According to ML-r²SCAN, monoclinic Co2SiSe3 (#9) has an electronic permittivity by r2SCAN of 15.9.
At the ML-HSE level, orthorhombic LiCdAsO4 (#63) shows an electronic permittivity of 3.20.
At the ML-HSE level, Rb3SI (P63/mmc) shows an electronic permittivity of 2.96.
At the ML-HSE06, on the structure from r2SCANh level, monoclinic SrSnGeSe5 (#15) shows an electronic permittivity in HSE06 of 7.42.
At the ML-PBEsol+U, on the structure from r2SCAN+rVV10 level, orthorhombic Rb6SrTh3Pb2S12 (#44) shows an electronic permittivity of 5.35.
According to ML-HSE, Rb3GaO5 (P4/mbm) has an electronic permittivity of 2.53.
According to ML-r²SCAN, Hf2ZrSi6N12 (Cc) has an electronic permittivity by r2SCAN of 5.35.
At the ML-r²SCAN level, As2O5 (P-6m2) shows an electronic permittivity by r2SCAN of 3.34.
According to ML-r²SCAN, triclinic GeB2O4 (#2) has an electronic permittivity of 3.62.
At the ML-r²SCAN level, Ag2MgSiTeSe3 (Cm) shows an electronic permittivity by r2SCAN of 6.79.
According to ML-r²SCAN, tetragonal LiAgBi2Te2Se2 (#122) has an electronic permittivity of 15.7.
At the ML-HSE level, CsLiGd2O4 (Cmcm) shows an electronic permittivity of 3.59.
At the ML-r2SCANh level, Sr3Te4O11 (P-1) shows an electronic permittivity of 3.42.
At the ML-r2SCANh level, orthorhombic tin tungstate (SnWO4) (#40) shows an electronic permittivity of 5.60.
At the ML-r²SCAN level, AgAs2AuSe6 (Pmna) shows an electronic permittivity by r2SCAN of 9.3.
According to ML-r²SCAN, rhombohedral K2Ho3TbO4N2 (#166) has an electronic permittivity by r2SCAN of 4.41.
At the ML-r²SCAN level, monoclinic LaIn5W4Sb2O24 (#3) shows an electronic permittivity by r2SCAN of 5.02.
According to ML-HSE, Hf2V2O9 (Pbam) has an electronic permittivity of 3.90.
At the ML-HSE level, triclinic Au3O4I (#2) shows an electronic permittivity of 6.90.
At the ML-HSE level, monoclinic Li2ZnGeSe4 (#7) shows an electronic permittivity of 5.18.
According to ML-HSE06, on the structure from r2SCAN+U, monoclinic Y2MgVO6 (#14) has an electronic permittivity of 4.32.
At the ML-HSE level, CdZnSiSe4 (P222) shows an electronic permittivity of 5.87.
At the ML-r2SCAN and r2SCAN+rVV10 level, ZnAlSbTe (Pmc21) shows an electronic permittivity of 9.0.
According to ML-r²SCAN, rhombohedral Li2TeI6 (#148) has an electronic permittivity by r2SCAN of 5.98.
According to ML-HSE, monoclinic Ge3B6TeC12F34 (#14) has an electronic permittivity of 2.18.
At the ML-r²SCAN level, orthorhombic YGa3N4 (#31) shows an electronic permittivity by r2SCAN of 5.86.
According to ML-HSE06, on the structure from r2SCAN, CaBiTaO5 (Pbca) has an electronic permittivity of 4.22.
According to ML-HSE, triclinic Pr2NdCr3B3O18 (#2) has an electronic permittivity of 3.48.
According to ML-HSE, Ruddlesden–Popper SrDy2Al2O7 has an electronic permittivity of 3.70.
According to ML-HSE, Cs8Sn3GeP8 (C2/m) has an electronic permittivity of 5.32.
At the ML-r²SCAN level, tetragonal Hf2ZrTiO8 (#121) shows an electronic permittivity of 5.19.
At the ML-r²SCAN level, tetragonal Cs2Li2V4SiO14 (#82) shows an electronic permittivity by r2SCAN of 2.88.